Properties predicted by machine learning for real and hypothetical materials (not calculations)

With ML-r2SCAN shifted to the HSE06 gap, we obtain for Cu2Ni2O6SrZn (P4/mmm) an optical anisotropy Δn (589 nm) of 0.55.